{"compound": "titanium phosphide (TiP₈)", "space_group": "P-3m1", "method": "ML-HSE06", "predicted band gap [eV]": 0.0}